Surrogate-model predictions

cubic DyH2 (111) on a monoclinic Cu6Sn5 (100) substrate
functional: estimated r2SCAN+rVV10
work of separation: 1.56 J/m^2

Cmcm ZrSi(001) on R-3m BaTiF6(01-12)
functional: estimated r2SCAN+rVV10
remark: this method failed a lab check: work of separation
work of separation: 0.99 J/m^2

cubic Ag (100) on an orthorhombic CoB (210) substrate
functional: estimated r2SCAN+rVV10
work of separation: 2.59 J/m^2

cubic Nb3Al2C (110) on a hexagonal Pt2Ge (10-11) substrate
functional: estimated r2SCAN+rVV10
work of separation: 4.1 J/m^2

orthorhombic Y3Ge4 (001) on a cubic MgAu (110) substrate
functional: estimated r2SCAN+rVV10
work of separation: 1.69 J/m^2

tetragonal PbTiO3 (210) on an orthorhombic ThS2 (100) substrate
functional: estimated r2SCAN+rVV10
work of separation: 1.25 J/m^2

hexagonal BaAl2O4 (10-10) on a rhombohedral B6O (0001) substrate
functional: estimated r2SCAN+rVV10
work of separation: 1.97 J/m^2

cubic LiTl (110) on an orthorhombic Ag2BaSnS4 (001) substrate
functional: estimated r2SCAN+rVV10
remark: this method failed a lab check: work of separation
work of separation: 0.8 J/m^2

tetragonal ZnGa2Se4 (100) on a monoclinic PbTi3O7 (100) substrate
functional: estimated r2SCAN+rVV10
work of separation: 0.24 J/m^2

cubic ZrMo2 (111) on a hexagonal Ru (0001) substrate
functional: estimated r2SCAN+rVV10
work of separation: 5.84 J/m^2

cubic SiC2N4 (110) on a cubic RuSi (110) substrate
functional: estimated r2SCAN+rVV10
work of separation: 0.65 J/m^2

P-6m2 LiPd(10-11) on R-3m B6O(0001)
functional: estimated r2SCAN+rVV10
remark: this method failed a lab check: work of separation
work of separation: 3.25 J/m^2

Pb (111) in contact with N-ended Ta2N (11−21)
functional: estimated r2SCAN+rVV10
remark: this method has passed no lab check, and failed one on pairs that react
work of separation: 0.93 J/m^2

cubic Pt (111) on a cubic PtAl (110) substrate
functional: estimated r2SCAN+rVV10
work of separation: 3.9 J/m^2

cubic RuS2 (100) on a cubic Cu3NbSe4 (100) substrate
functional: estimated r2SCAN+rVV10
work of separation: 1.07 J/m^2

cubic SrTl (100) on a cubic PdGa (110) substrate
functional: estimated r2SCAN+rVV10
work of separation: 2.16 J/m^2

cubic Pd3Sn (110) on a cubic LaSn3 (100) substrate
functional: estimated r2SCAN+rVV10
work of separation: 2.85 J/m^2

tetragonal BaAu2O4 (100) on an orthorhombic BaCO3 (001) substrate
functional: estimated r2SCAN+rVV10
work of separation: 0.73 J/m^2

Pbcn V2C(010) on P4/mmm MnPt(110)
functional: estimated r2SCAN+rVV10
work of separation: 3.95 J/m^2

cubic PdCu3 (110) on a tetragonal Th2N2Te (101) substrate
functional: estimated r2SCAN+rVV10
remark: this method failed a lab check: work of separation
work of separation: 1.67 J/m^2

orthorhombic CuSe2 (101) on a cubic Au (110) substrate
functional: estimated r2SCAN+rVV10
work of separation: 1.35 J/m^2

P63/mmc Cd(0001) on P6/mmm VB2(10-11)
functional: estimated r2SCAN+rVV10
work of separation: 1.48 J/m^2

Ni (111) in contact with TiSi (110)
functional: estimated r2SCAN+rVV10
remark: this method has passed no lab check, and failed one on pairs that react
work of separation: 3.87 J/m^2

cubic TaN (100) on a cubic Sr3SnO (100) substrate
functional: estimated r2SCAN+rVV10
work of separation: 1.61 J/m^2